Properties predicted by machine learning for possibly hypothetical materials (not first-principles results)

With ML-r2SCAN+rVV10, we obtain for bilayer HfZrS$_6$ (remark: this method failed a lab check) a work of separation of 0.325 J/m².
With ML-r2SCAN+rVV10, we obtain for bilayer AlGeTe3 (remark: this method failed a lab check) a work of separation of 0.249 J/m².
Calculations on bilayer La$_2$PI$_2$ with ML-r2SCAN+rVV10 (remark: this method failed a lab check) yield a work of separation of 0.207 J/m².
With ML-r2SCAN+rVV10, we obtain for bilayer TiSbTe4 (remark: this method failed a lab check) a work of separation of 0.347 J/m².
With ML-r2SCAN+rVV10, we obtain for bilayer B$_2$S$_2$O$_9$ (remark: this method failed a lab check) a work of separation of 0.239 J/m².
With ML-r2SCAN+rVV10, we obtain for bilayer GePHO$_3$ (remark: this method failed a lab check) a work of separation of 0.261 J/m².
Calculations on bilayer ZrOTe with ML-r2SCAN+rVV10 (remark: this method failed a lab check) yield a work of separation of 0.313 J/m².
Calculations on bilayer NiPS3 with ML-r2SCAN+rVV10 (remark: this method failed a lab check) yield a work of separation of 0.276 J/m².
With ML-r2SCAN+rVV10, we obtain for bilayer HgCl$_2$ (space group 164) (remark: this method failed a lab check) a work of separation of 0.275 J/m².
Calculations on bilayer Na$_2$Ge(OH)$_6$ with ML-r2SCAN+rVV10 (remark: this method failed a lab check) yield a work of separation of 0.451 J/m².
With ML-r2SCAN+rVV10, we obtain for bilayer BiAgP$_2$S$_6$ (remark: this method failed a lab check) a work of separation of 0.260 J/m².
Calculations on bilayer Ta2PdSe7 with ML-r2SCAN+rVV10 (remark: this method failed a lab check) yield a work of separation of 0.339 J/m².
With ML-r2SCAN+rVV10, we obtain for bilayer VSe2Br2 (remark: this method failed a lab check) a work of separation of 0.229 J/m².
Calculations on bilayer GeSe$_2$ with ML-r2SCAN+rVV10 (remark: this method failed a lab check) yield a work of separation of 0.262 J/m².
With ML-r2SCAN+rVV10, we obtain for bilayer AgAlTi$_2$Se$_6$ (remark: this method failed a lab check) a work of separation of 0.316 J/m².
With ML-r2SCAN+rVV10, we obtain for bilayer MgWSeO$_6$ (remark: this method failed a lab check) a work of separation of 0.469 J/m².
Calculations on bilayer YCBr with ML-r2SCAN+rVV10 (remark: this method failed a lab check) yield a work of separation of 0.226 J/m².
With ML-r2SCAN+rVV10, we obtain for bilayer InGeSe (remark: this method failed a lab check) a work of separation of 0.252 J/m².
With ML-r2SCAN+rVV10, we obtain for bilayer CrSCl (remark: this method failed a lab check) a work of separation of 0.237 J/m².
Calculations on bilayer LiNH$_3$I with ML-r2SCAN+rVV10 (remark: this method failed a lab check) yield a work of separation of 0.272 J/m².
Calculations on bilayer GeTeS with ML-r2SCAN+rVV10 (remark: this method failed a lab check) yield a work of separation of 0.265 J/m².
Calculations on bilayer SnBi$_2$Se$_4$ with ML-r2SCAN+rVV10 (remark: this method failed a lab check) yield a work of separation of 0.297 J/m².
Calculations on bilayer SnSb$_2$Te$_4$ with ML-r2SCAN+rVV10 (remark: this method failed a lab check) yield a work of separation of 0.326 J/m².
Calculations on bilayer GeP2 with ML-r2SCAN+rVV10 (remark: this method failed a lab check) yield a work of separation of 0.301 J/m².